According to ML-r²SCAN, the interchange of one Mg atom and one Sc atom in ScMgRu (P-62m) (charge: 0) has an energy to exchange two nearby atoms of 0.46 eV.
At the ML-r²SCAN level, the interchange of one Tl atom and one Pd atom in PdTl (Pm-3m) (charge: 0) shows an energy to exchange two nearby atoms of 1.51 eV.
According to ML-r2SCAN+rVV10, the interchange of one Ta atom and one U atom in Ta5U2S4ICl8 (Immm) (charge: 0) has an energy to exchange two nearby atoms of 3.27 eV.
According to ML-r²SCAN, the interchange of one Cu atom and one Ti atom in copper titanate (I4/m) (charge: 0) has an energy to exchange two nearby atoms of 1.38 eV.